formula; symmetry; system; method; remark; result
a-LaSiYON (20.8 at.% La, 16.3 at.% Si, 3.7 at.% Y, 39.1 at.% O and 20.1 at.% N); -; -; ML-r²SCAN; a learned potential made the glass; predicted Eg including tail states 3.03 eV
Sc3Ge5 (scandium germanide); Fdd2, orthorhombic; neutral germanium monovacancy (V(Ge)), Ge-rich growth conditions; ML-r²SCAN; -; ΔEf 0.39 eV
Ca-Ir-Pt compound CaIr4Pt8; I4/mmm, tetragonal; neutral platinum monovacancy (V(Pt)), Pt-rich growth conditions; ML-r²SCAN; -; ΔEf 0.94 eV
RuHfIrO6 (ruthenium hafnium iridium oxide); P42nm, tetragonal; -; ML-r²SCAN; -; plasma frequency ωp 0.85 eV
Sc-Ni-Zn compound ScNi3Zn9; C2/m, monoclinic; -; ML-r²SCAN; -; plasma frequency ωp 4.24 eV
La3ScFe2O9 (lanthanum scandium iron oxide); P-3c1, trigonal; -; ML-r²SCAN; -; static εr 41.9
KLa2NbO6 (potassium lanthanum niobium oxide); C2/m, monoclinic; -; ML-r²SCAN; -; average electron effective mass 3.1 m₀
amorphous Sc48Si30Ta22 oxide; -; -; an ML model of a learned potential; -; volumetric mass density 4.36 g/cc
Al3TiO6 (aluminum titanium oxide); Ia-3, cubic; (110) face; ML-r²SCAN; -; surface energy σ 1.40 J m-2
C4H6CaN6O8Nb2; P21/c, monoclinic; -; ML-r2SCAN+rVV10; -; modulus of rigidity 18.5 GPa
RuAl(110)–BaWO4(001) interface; -; -; ML-r2SCAN+rVV10 with HSE06 band edges; -; n-type SBH 1.97 eV
InAl2P3 (indium aluminum phosphide); P21/m, monoclinic; -; ML-TASK; -; predicted energy band gap 2.31 eV
interface of InP with InAs0.3125P0.6875, coherently strained to (110)-oriented GaSb; -; -; ML-HSE06+SOC; this method failed a lab check; Ec(InAs0.3125P0.6875) - Ec(InP) -0.09 eV
SrNiIr; Imma; (101) surface; ML-RPBE; -; RPBE adsorption energy of S -2.80 eV
interface between HfPd3 and Si(111), with Zr segregation; -; -; ML-r²SCAN; -; specific interface energy γi 0.46 J m-2
interface of K0.5Na0.5NbO3 with LaScO3, coherently strained to (001)-oriented SrTiO3; -; -; an ML model of a dielectric-dependent hybrid+SOC; this method failed a lab check; Ec(LaScO3) - Ec(K0.5Na0.5NbO3) 3.25 eV
interface of In0.875Al0.125As0.3125P0.6875 with Al0.5Ga0.5As0.5Sb0.5, coherently strained to (001)-oriented In0.5Ga0.5As; -; -; ML-HSE06+SOC; this method failed a lab check; Ec(Al0.5Ga0.5As0.5Sb0.5) - Ec(In0.875Al0.125As0.3125P0.6875) 0.66 eV
BiLi3O4 (bismuth lithium oxide); I-42m, tetragonal; calculated at 300 K; ML-r²SCAN; -; isotopically pure lattice thermal conductivity 9.7 W/(m·K)
LiBiZnO4 (lithium bismuth zinc oxide); Imma, orthorhombic; -; ML-r2SCANh; without LO-TO splitting; highest Γ-point phonon frequency 632 cm-1
In2Ga7AlAs10 (indium gallium aluminum arsenide); P1, triclinic; hydrogen at an interstitial site (H(i)); an ML model of the study of a defect (r2SCAN+rVV10, against HSE06's band edges); further charges may be stable; defect formation energy (DFE) with EF at the center of the band gap, under defect-favoring growth conditions 2.00 eV
Cu(111)–YF3(001) interface; -; -; ML-r2SCAN+rVV10; this method failed a lab check; W_sep 0.59 J m-2
Ca10Sn6F (calcium tin fluoride); R-3m, rhombohedral; -; ML-r²SCAN; -; predicted energy band gap 0.00 eV
Rb2MgS3; Cc; -; ML-HSE06; -; predicted energy band gap 3.27 eV
CsNaCa10Y2SnAs8; P1, triclinic; -; ML-r²SCAN; -; ΔHf -1.22 eV/atom